These calculated values have been blurred a little, so none is exact

monoclinic HfO2 in P21/c, Ta on Hf's site next to interstitial H / approximate HSE06 / binding energy of the pair in charge state 0 1.06 eV
monoclinic ZrO2, complex of Sc at a site normally held by Zr and a single C atom replacing O at nearest-neighbour separation / approximate HSE06 (remark: C_O–Sc_Zr(+3) has rearranged away from the named sites) / distance of the +3/+1 level below the conduction band 2.57 eV
alpha-Al2O3, nearest-neighbor pair of a vacant O site and a Si_Al substitution / approximate HSE06 (remark: Si_Al–v_O can rearrange into a lower defect) / ε(+1/-1) − E_V 6.05 eV
silicon, In on Si's site next to a vacancy of Si / approximate HSE06 / thermodynamic charge transition level (0/-1) from the valence band 0.81 eV